These calculated values have been blurred a little, so none is exact

At the approximate HSE06 level, one C atom in place of a host O atom as a nearest neighbour of Ca occupying one Ga site in beta-Ga2O3 (remark: the host may rearrange around C_O–Ca_Ga(+1); the host may rearrange around C_O(+2)) shows an association energy for C_O(+2) + Ca_Ga(-1) → C_O–Ca_Ga(+1) of 0.98 eV.
According to approximate HSE06, C on Si's site next to interstitial H in diamond cubic Si in Fd-3m has a binding energy of the neutral pair of 0.98 eV.
At the approximate HSE06 level, the 1NN complex of F substituting for O with the F_O substitutional defect in crystalline InGaZnO4, with Ga and Zn ordered in rows shows a binding energy of the pair in charge state +2 of -0.54 eV.
At the approximate HSE06 level, the Lu_Hf-Ta_Hf pair in m-HfO2 shows a E_B (neutral) of 4.41 eV.
According to approximate HSE06, the first-neighbour pair formed by Mg at a site normally held by B and O occupying one N site in bulk hexagonal BN has a binding energy (positive if they attract) (between neutral defects) of 6.16 eV.
At the approximate r2SCAN level, the interstitial Zr atom with charge +4 in θ-Al2O3 (remark: r2SCAN's barrier changed by +0.51 eV from the smaller supercell to the larger, so it may not be converged in the cell's size; In r2SCAN a form with the displaced host atom further from the guest, or the host further rearranged, lies up to 0.3 eV below the lowest compact form) shows a migration barrier (along [0 1 0]) of 2.3 eV.
At the approximate r2SCAN level, Zn_Mg + V_Mg complex in charge state -2 in MgO (rock-salt) (remark: 1 of the search's elastic bands or relaxations gave no result, which could hide a lower path) shows a migration barrier (in all three dimensions) of 2.19 eV.
At the approximate HSE06 level, Al on Si's site next to a vacancy of Si in 3C-SiC (remark: Al_Si–v_Si(+1) can rearrange into a lower defect; Al_Si–v_Si can rearrange into a lower defect; Al_Si(0) may not be converged; v_Si(+1) can rearrange into a lower defect; v_Si can rearrange into a lower defect) shows a binding energy evaluated at the valence band's top of 0.44 eV.
According to approximate HSE06, one Si atom in place of a host C atom immediately neighbouring the Al_C substitutional defect in diamond (C) has a binding energy (positive if they attract) (Al_C(-1) + Si_C(0) → Al_C–Si_C(-1)) of -3.96 eV.
According to approximate HSE06, the Al_In-Mg_In complex in bixbyite In2O3 has a binding energy with pair and constituents neutral of -0.15 eV.
At the approximate HSE06 level, the V_O defect next to a single O vacancy in rutile TiO2 (remark: sensitive to the host's soft mode; v_O–v_O(+4) may not be converged) shows a complex binding energy, v_O(+2) + v_O(+2) → v_O–v_O(+4) of 0.42 eV.
According to approximate HSE06, a nearest-neighbor pair of a Ga_i interstitial and a Cd atom occupying a Ga site in wurtzite GaN in P63mc has a binding energy (positive if they attract) (Cd_Ga(-1) + Ga_i(+1) → Cd_Ga–Ga_i(0)) of 0.93 eV.
According to approximate HSE06, an As_Si substitution next to carbon replacing an oxygen atom in alpha-quartz SiO2 in P3221 (remark: As_Si–C_O can rearrange into a lower defect) has a binding energy, neutral complex from neutral partners of 4 eV.
At the approximate HSE06 level, chlorine replacing a selenium atom paired with a tantalum atom occupying a tungsten site in bulk 2H-WSe2 shows a binding energy evaluated at mid-gap of 1.07 eV.
At the approximate HSE06 level, a vacant O site and an empty Zr lattice site on neighbouring sites in monoclinic ZrO2 in P21/c (remark: v_Zr can rearrange into a lower defect) shows a pair binding energy for a Fermi level at the conduction band's bottom of 0.41 eV.